We used a machine-learned model to estimate what the named method would give for every value below; these are not calculations or measurements. Some random noise has been added.

Within the ML-r²SCAN approximation, the best-site segregation energy (interface minus semiconductor interior) for the Al (fcc)/Si (100) interface with an extra palladium atom between lattice sites (remark: an idealized interface) takes the value about -2.7 eV.
In ML-r²SCAN, the solute segregation energy (energy with the dopant at its preferred interface site less that with it in the semiconductor) associated with the Lu/Si (110) heterointerface hosting tantalum at an interstitial site (remark: an idealized interface) is -3.19 eV.
This section concerns magnesium at a site normally held by Si at the interface between Ta (bcc) and Si (110) (remark: an idealized interface), whose best-site segregation energy in ML-r²SCAN is -2.45 eV.
Within ML-r²SCAN, the segregation energy (energy change on moving the dopant from inside the semiconductor to its most stable interface site) for the S_i defect at the interface of Ge (100) with an overlayer of LaSi₂ (remark: an idealized interface) comes to -3.85 eV.
Evaluating the interface segregation energy (lowest-energy interface site minus semiconductor bulk site) for carbon on the Si sublattice at the Si (110) face beneath a layer of YAu (remark: an idealized interface) with ML-r²SCAN gives about -1.22 eV.
